Estimates for ideal, clean interfaces

Pm3̄m HfRu(100) with a Fm3̄m La(111) overlayer; ML-predicted r²SCAN+rVV10; ideal work of separation: 4.43 J/m2
Pnma Ni₂Si(100) with a Pnma HfSi(001) overlayer; ML-predicted r²SCAN+rVV10; ideal work of separation: 4.14 J/m2
Fd-3m LiZn(100) on Fm-3m Co(111); ML-predicted r²SCAN+rVV10; ideal work of separation: 2.58 J/m2
P4₁32 Ta₃Al₂C(110) with an Im3̄m Ta(110) overlayer; ML-predicted r²SCAN+rVV10; ideal work of separation: 4.11 J/m2
Cmce BaB₂Se₆(001) with a Fm3̄m HgF₂(100) overlayer; ML-predicted r²SCAN+rVV10; ideal work of separation: 0.62 J/m2
Pnma TiSi(210) with a P4/mmm TiAl(001) overlayer; ML-predicted r²SCAN+rVV10; ideal work of separation: 3.95 J/m2
P3̄m1 SnSe₂(0001) with a R3̄c InF₃(0001) overlayer; ML-predicted r²SCAN+rVV10; ideal work of separation: 0.21 J/m2
Zn(0001) coating on olivine-type BeAl₂O₄(101); ML-predicted r²SCAN+rVV10 (remark: this method failed a lab check: a work of adhesion's change between two substrates); ideal work of separation: 0.68 J/m2
P63/mmc Ti2GaC(0001) on Pbcn Mo2C(010); ML-predicted r²SCAN+rVV10; ideal work of separation: 4.83 J/m2
P4₂/mnm IrO₂(101) with a R3̄m PdCoO₂(011̄5) overlayer; ML-predicted r²SCAN+rVV10; ideal work of separation: 2.09 J/m2
F4̄3m CuCl(110) with a Pm3̄m LaPb₃(100) overlayer; ML-predicted r²SCAN+rVV10 (remark: this method failed a lab check: work of separation); ideal work of separation: 0.88 J/m2
Cmcm TiSi₂(001) with a Pm3̄m YPt₃(110) overlayer; ML-predicted r²SCAN+rVV10; ideal work of separation: 4.32 J/m2
Zr(0001) on NbB(111) (CrB structure); ML-predicted r²SCAN+rVV10 (remark: this method has passed no lab check, and failed one on pairs that react); ideal work of separation: 4.53 J/m2
P6̄m2 MoP(0001) with a Pm3̄m LaMg(111) overlayer; ML-predicted r²SCAN+rVV10; ideal work of separation: 3.18 J/m2
Cmc2₁ Si₂N₂O(110) with a P6̄m2 WC(101̄0) overlayer; ML-predicted r²SCAN+rVV10 (remark: this method failed a lab check: work of separation); ideal work of separation: 1.81 J/m2
R3̄m KPrO₂(101̄4) with an I222 Ag₂BaSnSe₄(001) overlayer; ML-predicted r²SCAN+rVV10; ideal work of separation: 0.67 J/m2